compound, space group, theory, bulk modulus [GPa]
Sr6Te5S, C2/m, ML-r²SCAN+rVV10, 38.5